| Compound | Symmetry | Case | Method | Result |
|---|---|---|---|---|
| (010)-oriented monoclinic Cs2CuCdInS4 surface | Cc | - | ML-r2SCAN+D4 | surface energy 0.36 J/m2 |
| Sr9Ca17ZnO27 | R3m | (11-20) surface | ML-r2SCAN meta-GGA | surface energy 1.10 J/m2 |
| monoclinic C11H10ISeO3 | P21 | - | ML-r2SCAN+rVV10 | hole mass 6.5 m_e |
| tetragonal Ra3Ge2O7 | I4/mmm | oxygen diffusion via vacancies, ion charge: -2, path: the easiest | ML-r2SCAN on a learned potential's paths | migration barrier 0.75 eV |